ordered Mg0.5Zn0.5Se [#31], Se_{Zn} / ML-r²SCAN+rVV10 with HSE06 band edges (remark: further charges may be stable) / (0/-) CTL above the VBM 1.94 eV
RbCaVO4 [#11], N_{O} / ML-HSE06 hybrid DFT (remark: further charges may be stable) / (0/-) CTL above the VBM 2.52 eV
BaYAgSe3 [#63], V_{Ba} / ML-r²SCAN with HSE06 band edges (remark: further charges may be stable) / (0/-) CTL above the VBM 0.06 eV
Si [#227], vanadium substitutional / ML-r2SCAN meta-GGA (remark: further charges may be stable) / (0/-) CTL above the VBM 0.79 eV
Cu2CdSiTeSe3 [#8], Tm_{Te} / ML-HSE06 hybrid DFT (remark: further charges may be stable; 4f levels left out) / (0/-) CTL above the VBM 1.03 eV
NdSmAl2O6 [#155], V_{Al} / ML-r²SCAN with HSE06 band edges (remark: further charges may be stable; 4f levels left out) / (0/-) CTL above the VBM 1.11 eV
SrF2 [P4/nmm], F vacancy / ML-r²SCAN with HSE06 band edges (remark: further charges may be stable) / (0/-) CTL above the VBM 8.42 eV
PtI3Br [#9], S_{I} / ML-r²SCAN+rVV10 with HSE06 band edges (remark: further charges may be stable) / (0/-) CTL above the VBM 0.77 eV
YCuO2 [#166], F_{O} / ML-HSE06 hybrid DFT (remark: further charges may be stable) / (0/-) CTL above the VBM 2.79 eV
SrCaP3O2N5 [#14], N_{O} / ML-DD-RSH-CAM (remark: further charges may be stable) / (0/-) CTL above the VBM 1.87 eV
Bi2SiSe5 [P21/c], Ta on Bi's site / ML-r²SCAN+rVV10 with HSE06 band edges (remark: further charges may be stable) / (0/-) CTL above the VBM 1.51 eV
SrGa2O4 [P21/c], Mg on Ga's site / ML-HSE06 hybrid DFT (remark: further charges may be stable) / (0/-) CTL above the VBM 1.14 eV
Cs2Np2SnSe6 [C2/m], Sn vacancy / ML-r²SCAN+rVV10 with HSE06 band edges (remark: further charges may be stable) / (0/-) CTL above the VBM 0.35 eV
C2H8NNaO6V2 [#2], v_{Na} / ML-r²SCAN+rVV10 with HSE06 band edges (remark: further charges may be stable) / (0/-) CTL above the VBM 1.58 eV
Pt2SnS6 [#12], V_{Pt} / ML-r²SCAN+rVV10 with HSE06 band edges (remark: further charges may be stable) / (0/-) CTL above the VBM 1.38 eV
Sc3GaO6 [#148], Ni_{Ga} / ML-HSE06 hybrid DFT (remark: further charges may be stable) / (0/-) CTL above the VBM 1.50 eV
Bi10Mo3O24 [#5], H_{i} / ML-HSE06 hybrid DFT (remark: further charges may be stable) / (0/-) CTL above the VBM 3.28 eV
Rb2Pd3Se4 [Fddd], N on Se's site / ML-DD-RSH-CAM (remark: further charges may be stable) / (0/-) CTL above the VBM 1.33 eV
Mg3B6C8 [C2/c], C vacancy / ML-HSE06 hybrid DFT (remark: further charges may be stable) / (0/-) CTL above the VBM 1.12 eV
AgV3O8 [#12], O_{i} / ML-r²SCAN with HSE06 band edges (remark: further charges may be stable) / (0/-) CTL above the VBM 1.18 eV
Ca2AlRhO5 [#21], Ti_{Al} / ML-r²SCAN with HSE06 band edges (remark: further charges may be stable) / (0/-) CTL above the VBM 2.98 eV
Ba2SiO4 [Pnma], K on Ba's site / ML-r²SCAN with HSE06 band edges (remark: further charges may be stable) / (0/-) CTL above the VBM 1.17 eV
Sr3ZnPdO6 [R-3c], Zn vacancy / ML-r²SCAN with HSE06 band edges (remark: further charges may be stable) / (0/-) CTL above the VBM 0.96 eV
BaGeO3 [C2/c], Sb on Ge's site / ML-DD-RSH-CAM (remark: further charges may be stable) / (0/-) CTL above the VBM 5.30 eV
InP [#216], Fe_{In} / ML-r²SCAN+rVV10 with HSE06 band edges (remark: further charges may be stable) / (0/-) CTL above the VBM 0.89 eV
ZrRhSb [F-43m], C on Sb's site / ML-r²SCAN with HSE06 band edges (remark: further charges may be stable) / (0/-) CTL above the VBM 0.27 eV
IAlS2 [P-4m2], interstitial H / ML-r²SCAN with HSE06 band edges (remark: further charges may be stable) / (0/-) CTL above the VBM 1.02 eV
Cu2SiO3 [#15], V_{O} / ML-HSE06 hybrid DFT (remark: further charges may be stable) / (0/-) CTL above the VBM 2.10 eV
NaLi4NbO5 [P-1], O vacancy / ML-DD-RSH-CAM (remark: further charges may be stable) / (0/-) CTL above the VBM 6.20 eV
CuInHfS3 [#11], In_{Cu} / ML-r²SCAN with HSE06 band edges (remark: further charges may be stable) / (0/-) CTL above the VBM 1.09 eV
ordered Cd0.5Zn0.5Te [#115], Li_{Cd} / ML-HSE06 hybrid DFT (remark: further charges may be stable) / (0/-) CTL above the VBM 0.05 eV
Sn8Se7Te [P-1], Te vacancy / ML-DD-RSH-CAM (remark: further charges may be stable) / (0/-) CTL above the VBM 0.61 eV